# Properties predicted by machine learning (not calculations)

Crystal  Symmetry  Method  Unscreened plasma frequency [eV]
La3Ta3In10Ga14Cu3Si3  Fmm2  ML-DFT (r2SCAN)  3.06
Nb12Zn3In  P4/mmm  ML-DFT (r2SCAN)  3.83
CaCu2Sn  P6_3/mmc  ML-DFT (r2SCAN)  5.14
MnRu5Ga6  Immm  ML-DFT (r2SCAN)  3.69
Mg5Zn  P4/mmm  ML-DFT (r2SCAN)  7.90
ZrNbGa4  Pmc2_1  ML-DFT (r2SCAN)  3.39
Lu2ZrMnCu2Al3  Amm2  ML-DFT (r2SCAN)  2.32
Ba2Mg8Ga5Pd  P-4m2  ML-DFT (r2SCAN)  3.84